Estimates for ideal, clean interfaces

Within ML-estimated r2SCAN+rVV10, the PaN(100) (Fm-3m)/V(111) (Im-3m) interface is found to have an interface separation energy of 3.7 J m⁻². the MgPd(111) (Pm-3m)/ZrW₂(100) (Fd-3m) interface was studied in ML-estimated r2SCAN+rVV10, where its interface separation energy equals 3.8 J m⁻². the Hf(10-10) (P6₃/mmc)/RbErS₂(10-11) (R-3m) interface was studied in ML-estimated r2SCAN+rVV10 (remark: this method failed a lab check: work of separation), where its interface separation energy equals 1.6 J m⁻². Within ML-estimated r2SCAN+rVV10, the ZrGe₂(021) (Cmcm)/ZnF₂(100) (P4₂/mnm) interface (remark: this method failed a lab check: work of separation) is found to have an interface separation energy of 0.6 J m⁻². P63/mmc VP(10-10) on I4/mmm Cs2HgO2(001) was studied in ML-estimated r2SCAN+rVV10 (remark: this method failed a lab check: work of separation), where its interface separation energy equals 0.4 J m⁻². the KrF₂(112) (I4/mmm)/TeO₃(11-20) (R-3c) interface was studied in ML-estimated r2SCAN+rVV10, where its interface separation energy equals 0.7 J m⁻². the PtAl(110) (P2₁3)/TiS₃(001) (P2₁/m) interface was studied in ML-estimated r2SCAN+rVV10 (remark: this method failed a lab check: work of separation), where its interface separation energy equals 1.1 J m⁻². the ScTaO₄(010) (P2/c)/BaSi₂O₅(100) (Pnma) interface was studied in ML-estimated r2SCAN+rVV10, where its interface separation energy equals 0.8 J m⁻².